Estimates for ideal, clean interfaces

Calculations on Pnma BaCO3(001) on Imma BaPbO3(110) with surrogate r2SCAN+rVV10 yield an ideal work of separation (W_sep) of 0.8 J m⁻².
Calculations on the SrSnO₃(001)/Sc(0001) interface with surrogate r2SCAN+rVV10 (remark: this method failed a lab check: a work of adhesion's change between two substrates) yield a separation work of 5.2 J m⁻².
With surrogate r2SCAN+rVV10, we obtain for the Nb₃Al₂C(100) [P4₁32]/MoP(101̄0) [P6̄m2] interface an ideal work of separation (W_sep) of 3.3 J m⁻².
Calculations on Pnma PdSi(011) on Fm-3m Ir(111) with surrogate r2SCAN+rVV10 yield an ideal work of separation (W_sep) of 3.8 J m⁻².
Calculations on the ZrB₂(112̄0) [P6/mmm]/CrB₄(101) [Pnnm] interface with surrogate r2SCAN+rVV10 yield an ideal work of separation (W_sep) of 4.3 J m⁻².
With surrogate r2SCAN+rVV10, we obtain for P213 PtAl(110) on Pbcn Mo2C(010) an ideal work of separation (W_sep) of 3.6 J m⁻².
With surrogate r2SCAN+rVV10, we obtain for the Ir(100) [Fm3̄m]/NdPt₂(110) [Fd3̄m] interface an ideal work of separation (W_sep) of 4.2 J m⁻².
With surrogate r2SCAN+rVV10, we obtain for the PdHg(111) [P4/mmm]/MgCu₂(100) [Fd3̄m] interface an ideal work of separation (W_sep) of 2.8 J m⁻².
With surrogate r2SCAN+rVV10, we obtain for Pm-3m Sc3InN(100) on P-6m2 MoC(10-10) an ideal work of separation (W_sep) of 4 J m⁻².
With surrogate r2SCAN+rVV10, we obtain for the TiN(100) [Fm3̄m]/CaCO₃(101̄4) [R3̄c] interface (remark: this method failed a lab check: work of separation) an ideal work of separation (W_sep) of 0.8 J m⁻².
Calculations on the KHgF₃(100) [Pm3̄m]/CrBr₃(0001) [R3̄] interface with surrogate r2SCAN+rVV10 yield an ideal work of separation (W_sep) of 0.3 J m⁻².
Calculations on the HgPo(100) [Fm3̄m]/PdGa(100) [P2₁3] interface with surrogate r2SCAN+rVV10 yield an ideal work of separation (W_sep) of 1.4 J m⁻².
Calculations on Pm-3m ScPt3(111) on R-3c Fe2O3(01-12) with surrogate r2SCAN+rVV10 (remark: this method failed a lab check: work of separation) yield an ideal work of separation (W_sep) of 2.2 J m⁻².
With surrogate r2SCAN+rVV10, we obtain for P63/mcm Hf5Ge3(10-10) on P4/mmm TiAl(110) an ideal work of separation (W_sep) of 3.5 J m⁻².
With surrogate r2SCAN+rVV10, we obtain for P213 CoSi(100) on Fm-3m YSb(100) an ideal work of separation (W_sep) of 2.3 J m⁻².
With surrogate r2SCAN+rVV10, we obtain for the RuO₂(101) [P4₂/mnm]/Ga(001) [Cmce] interface an ideal work of separation (W_sep) of 1.7 J m⁻².
Calculations on the PdGa(100) [P2₁3]/Rb₂SnCl₆(100) [Fm3̄m] interface with surrogate r2SCAN+rVV10 (remark: this method failed a lab check: work of separation) yield an ideal work of separation (W_sep) of 0.3 J m⁻².
With surrogate r2SCAN+rVV10, we obtain for the NbN(100) [Fm3̄m]/IrO₂(110) [P4₂/mnm] interface an ideal work of separation (W_sep) of 3.5 J m⁻².
With surrogate r2SCAN+rVV10, we obtain for the Cu₂ZnSnS₄(100) [I4̄]/TlCl(100) [Pm3̄m] interface an ideal work of separation (W_sep) of 0.2 J m⁻².
Calculations on the Cu₃VS₄(110) [P4̄3m]/AlN(112̄0) [P6₃mc] interface with surrogate r2SCAN+rVV10 yield an ideal work of separation (W_sep) of 1.1 J m⁻².
Calculations on Fm-3m Pd(110) on P-4m2 InGaSb2(100) [zincblende (110)] with surrogate r2SCAN+rVV10 (remark: this method failed a lab check: work of separation) yield an ideal work of separation (W_sep) of 2.9 J m⁻².
Calculations on P21/c As2Se3(010) on Fm-3m PbS(100) with surrogate r2SCAN+rVV10 yield an ideal work of separation (W_sep) of 0.3 J m⁻².
Calculations on the Cu(111) [Fm3̄m]/Ra(110) [Im3̄m] interface with surrogate r2SCAN+rVV10 yield an ideal work of separation (W_sep) of 1.8 J m⁻².
With surrogate r2SCAN+rVV10, we obtain for the Zr₂InN(0001) [P6₃/mmc]/Zr₃AlN(001) [Cmcm] interface an ideal work of separation (W_sep) of 3.5 J m⁻².